Machine-learning estimates, not calculations

Q: What does ML-r²SCAN+rVV10 give for LaZn(110) covered by Pd₃S(001)?
A: The work of separation is 3.45 J/m².

Q: What does ML-r²SCAN+rVV10 give for Ir₄Si₅(100) covered by AlB₂(101̄1)?
A: The work of separation is 2.38 J/m².

Q: What does ML-r²SCAN+rVV10 give for Ge(110) covered by SrTl(111) (remark: this method failed a lab check: work of separation)?
A: The work of separation is 1.64 J/m².

Q: What does ML-r²SCAN+rVV10 give for the Fe(110)/ZrC(110) (rock salt structure) interface (remark: this method has passed no lab check, and failed one on pairs that react)?
A: The work of separation is 4.54 J/m².

Q: What does ML-r²SCAN+rVV10 give for Pmmn TaNi3(010) on R-3m KBiS2(10-14) (remark: this method failed a lab check: work of separation)?
A: The work of separation is 2.67 J/m².

Task: estimate the ML-r²SCAN+rVV10 result for Li₂Se(111) covered by PtCoO₂(0001) (remark: this method failed a lab check: work of separation).
Answer: work of separation 1.82 J/m²

Q: What does ML-r²SCAN+rVV10 give for Sr₂Si(100) covered by CdZnTe₂(100) [zincblende (110)]?
A: The work of separation is 1.12 J/m².

Q: What does ML-r²SCAN+rVV10 give for Ir(110) covered by Mg(0001)?
A: The work of separation is 4.21 J/m².

Q: What does ML-r²SCAN+rVV10 give for BeSe(110) covered by TmAu(110) (remark: this method failed a lab check: work of separation)?
A: The work of separation is 1.37 J/m².

Q: What does ML-r²SCAN+rVV10 give for NaAlF₄(010) covered by CsCl(110)?
A: The work of separation is 0.33 J/m².

Q: What does ML-r²SCAN+rVV10 give for RbHoSe₂(0001) covered by InN(0001)A?
A: The work of separation is 0.37 J/m².

Task: estimate the ML-r²SCAN+rVV10 result for the CuZn(110)/LaScO₃(100) (orthorhombic perovskite structure) interface (remark: this method failed a lab check: a work of adhesion's change between two substrates).
Answer: work of separation 1.06 J/m²